{"formula": "Ba2Ni3O8", "sg": "C2/m", "case": "at 300 K", "xc": "ML-r2SCAN+U", "isotopically pure lattice thermal conductivity [W/(m K)]": 9.2}
{"formula": "MgS/Si0.84375Ge0.15625 on Si(001)", "xc": "ML-HSE06 + SOC", "remark": "this method failed a lab check", "hole barrier from the first layer into the second [eV]": -2.13}
{"formula": "Sc3PbC(210) slab", "sg": "#221", "xc": "ML-PBEsol", "surface energy [J/m2]": 1.77}
{"formula": "NaOH·4H2O(001) slab", "sg": "#14", "case": "from the bulk band edges", "xc": "ML-r2SCAN+rVV10", "ionization energy [eV]": 6.16}
{"formula": "Co6Ni4Mn5O20", "sg": "C2", "xc": "ML-r2SCAN+U", "predicted band gap [eV]": 1.06}
{"formula": "MnPd2Pt8", "sg": "#12", "xc": "ML-r2SCAN", "formation energy [eV/atom]": -0.19}
{"formula": "Cs2AgYCl6", "sg": "Fm-3m", "xc": "ML-r2SCAN+rVV10", "hole mass [m_e]": 1.20}
{"formula": "amorphous Sn45Si27In22Zn6 oxide", "xc": "ML-r2SCAN", "remark": "a learned potential made the glass", "static dielectric constant": 11.7}
{"formula": "U2CoNiB8", "sg": "#107", "xc": "ML-r2SCAN", "plasma frequency [eV]": 1.75}
{"formula": "InGaAs (In content 25%)–GaAsP (P content 50%) heterointerface, pseudomorphic on Al0.75Ga0.25P(001)", "xc": "ML-HSE06 + SOC", "remark": "this method failed a lab check", "electron barrier from the first layer into the second [eV]": 0.40}
{"formula": "Hf14WSn", "sg": "#65", "xc": "ML-r2SCAN", "shear modulus [GPa]": 51}
{"formula": "TiPdO4", "sg": "#7", "xc": "ML-HSE06", "electronic permittivity": 8.8}